| crystal | symmetry | case | functional | remark | result |
|---|---|---|---|---|---|
| K3PaBr7 | Pbam | - | ML-r²SCAN+rVV10 shifted to the HSE06 gap | - | α_direct at λ = 589 nm 0.0 per μm |
| non-crystalline Si–Ba–Al–Zr–O (16.2 at.% Si, 13.9 at.% Ba, 4.3 at.% Al, 4.3 at.% Zr and 61.3 at.% O) | - | - | ML-r²SCAN with HSE06's shift | a learned potential made the glass; this method failed a lab check | optical constant n at 633 nm 1.703 |
| lead uranate | Pbcm | - | ML-r²SCAN | - | tensile modulus 94 GPa |
| AgCuCo2Mg2Sr2F16 | P-1 | - | ML-r²SCAN+U | - | energy distance to the next-lowest conduction band with the same spin orientation 1.93 eV |
| BiLu2CeK2S7 | P-3m1 | - | ML-r²SCAN+rVV10 | - | m_e* (∥ ab) 0.95 mₑ |
| EuZr2In2Pt2 | P2/m | - | ML-r²SCAN | - | largest on-site spin moment (sphere-integrated) 6.79 μ_B |
| CrPSe3Te | C2/m | at a temperature of 300 K | ML-r²SCAN+rVV10 | - | phonon thermal conductivity parallel to c 0.97 W/m-K |
| Pd3RhHf2 | Cmcm | - | ML-r²SCAN | - | bandgap calculated with spin–orbit coupling (SOC) 0.00 eV |
| NiMg15O16 | P4/mmm | - | ML-HSE | - | predicted E_g (direct) 5.67 eV |
| MgCr2Ga3 | P4/mmm | - | ML-r²SCAN | - | RMS Fermi velocity 4.92 ×10⁵ m/s |
| Ga4Rh3Mn2 | C2/m | - | ML-r²SCAN | - | absorptive part of the interband relative permittivity at 3 eV 14.0 |
| C16H12O2 | P21 | - | ML-r²SCAN+rVV10 and HSE06 | - | reflectivity below the band gap 0.073 |
| Ir2TaHf3 | P4/mmm | - | ML-r²SCAN | - | reflectance at a wavelength of 650 nm 61.8 % |
| V3MgO9 | Cc | - | ML-r²SCAN+U | - | bandwidth of spin-wave excitations 41 meV |
| Pd2FeZn2Ta3Ba | P4/mmm | - | ML-r²SCAN | - | modulus of hydrostatic compression 93 GPa |
| Cs3Ca2PuO6 | C2/m | - | ML-r²SCAN shifted to the HSE06 gap | - | birefringence (λ = 589 nm) 0.050 |
| cubic SnTe(100)/triclinic HfZrO4(001) [baddeleyite (001)] | - | - | ML-r²SCAN+rVV10 | - | interface dipole potential step ΔV 0.00 eV |
| Ga3Ti4Hf | P4/mmm | - | ML-r²SCAN | - | ħω_p (max) 2.97 eV |
| Rh3Cu2Fe4Zn3Hf3 | Pm | - | ML-GGA-PBEsol | - | magnetic energy difference ΔE = E_other − E_FM (lowest-energy other order) -5 meV per magnetic atom |
| HgB2Se2S2 | R-3m | - | ML-r²SCAN+rVV10 shifted to the HSE06 gap | - | RI at 589 nm (polarization ⊥ c) 3.15 |
| BaSe4O13 | C2/c | - | ML-r²SCAN | - | wavenumber ν̃ of the most intense IR line 773 cm⁻¹ |
| monoclinic As2Te3(001)/orthorhombic Bi2S3(100), coincidence cell 2 | - | - | ML-r²SCAN+rVV10 | - | interface dipole potential step ΔV 0.03 eV |
| ScCrRh4In2 | P4/mmm | - | ML-r²SCAN | - | ρλ along the most favorable axis 32.1 ×10⁻¹⁶ Ω m² |
| CsHf2As3O12 | R-3c | - | ML-r²SCAN shifted to the HSE06 gap | - | RI (long-wavelength limit) 1.70 |